Estimates for ideal, clean interfaces

When Ni2B(101) on top of Pd4Se(100) is calculated with surrogate r2SCAN+rVV10, the work of separation is 3.69 J/m². We ran surrogate r2SCAN+rVV10 on DyH2(111) on top of GaP(110) (remark: this method failed a lab check: work of separation) and found that its work of separation is 1.41 J/m². When WC(10-10) on top of Sr(10-10) is calculated with surrogate r2SCAN+rVV10, the work of separation is 2.68 J/m². When InGaAs2(100) [zincblende (110)] on top of Cu2CdSiTe4(001) is calculated with surrogate r2SCAN+rVV10, the work of separation is 0.51 J/m². We ran surrogate r2SCAN+rVV10 on Pm-3m LaPb3(111) on Fm-3m VH2(111) and found that its work of separation is 1.29 J/m². We ran surrogate r2SCAN+rVV10 on Ta3B2(100) on top of FeAs2(010) (remark: this method failed a lab check: work of separation) and found that its work of separation is 2.69 J/m². When CaAg(001) on top of Na(100) is calculated with surrogate r2SCAN+rVV10, the work of separation is 0.79 J/m². When I41/amd Mo2N(001) on F-43m SiGe(110) is calculated with surrogate r2SCAN+rVV10 (remark: this method failed a lab check: work of separation), the work of separation is 2.47 J/m². We ran surrogate r2SCAN+rVV10 on MnPd(101) on top of Zn2V2O7(021) (remark: this method failed a lab check: work of separation) and found that its work of separation is 1.82 J/m². When SrPd2(100) on top of NbAs(001) is calculated with surrogate r2SCAN+rVV10, the work of separation is 2.96 J/m². When Ru2Si(100) on top of FeCo(110) is calculated with surrogate r2SCAN+rVV10, the work of separation is 4.32 J/m². We ran surrogate r2SCAN+rVV10 on P4/mmm TiAl(001) on Im-3m Li(100) and found that its work of separation is 2.25 J/m². We ran surrogate r2SCAN+rVV10 on Ru5Si3(010) on top of Nb3B2(100) and found that its work of separation is 4.72 J/m². When C2/m Ti8Se3(001) on P4/mmm NbIr(101) is calculated with surrogate r2SCAN+rVV10, the work of separation is 3.6 J/m². We ran surrogate r2SCAN+rVV10 on Pm-3m CoAl(110) on P6422 TaSi2(0001) and found that its work of separation is 4.19 J/m². We ran surrogate r2SCAN+rVV10 on Pd(111)/Si-terminated W5Si3(110) (W5Si3 structure) (remark: this method has passed no lab check, and failed one on pairs that react) and found that its work of separation is 4.22 J/m².